ML-r²SCAN+rVV10 predicts that a two-layer Ni2CuO2I2 slab (remark: this method failed a lab check) has a work of separation of 0.284 J/m².